# Estimates from a network trained on simulations for real and hypothetical materials (not simulated directly)

- BaMgZn$_{2}$ [Pmc2$_{1}$]: ML-r2SCAN plasma frequency 3.34 eV
- W$_{2}$Pd$_{3}$Pt$_{4}$ [C2/m]: ML-r2SCAN plasma frequency 3.59 eV